magnesium aluminum oxide Mg5Al6O14 (Pmma, no. 51), substitutional N impurity at the O site | ML-r2SCAN with HSE06 band edges (remark: further charges may be stable) | charge-state transition level (0/-) referenced to the VBM: 2.19 eV
ZrO2 with a Ti metal gate | ML-DFT-r2SCAN (remark: a learned potential made the glass; this method failed a lab check) | effective workfunction Φ_eff: 3.73 eV
Y6Sr18SeO5 (P-4, no. 81) | ML-DFT-HSE06 | estimated electronic band gap: 0.00 eV
2L-Nb3SBr7 | ML-r2SCAN+rVV10 (remark: this method failed a lab check) | separation energy per unit area: 0.248 J m⁻²
AuSn(10-11) [P63/mmc]/La2SiO5(010) [P21/c] | ML-r2SCAN+rVV10 with HSE06 band edges (remark: this method failed a lab check) | n-type barrier height: 2.87 eV
yttrium copper rhodium oxide Y2CuRhO6 (P21/c, no. 14), neutral O-site vacancy, O-rich conditions | ML-DFT-r2SCAN | energy of formation: 3.06 eV
NH4MnAs3S6 (R3, no. 146) | ML-r2SCAN and PBEsol+U | optical permittivity ε_opt: 6.51
yttrium copper nickel germanide Y6CuNi2Ge9 (R3m, no. 160) | ML-r2SCAN+rVV10 | shear modulus μ: 54 GPa